Surrogate-model predictions

ML-estimated r2SCAN+rVV10 predicts that CuBSe2(110) with a LaSb5O12(10-14) overlayer has a work of separation of 0.9 J/m².
ML-estimated r2SCAN+rVV10 predicts that MgB2(10-10) with a Pd(110) overlayer has a work of separation of 4.5 J/m².
ML-estimated r2SCAN+rVV10 predicts that Pm-3m SrMnO3(110) on Fm-3m CdF2(110) has a work of separation of 1.4 J/m².
ML-estimated r2SCAN+rVV10 predicts that Pbcn W2C(010) on P63/mcm Nb5N6(10-12) has a work of separation of 3.5 J/m².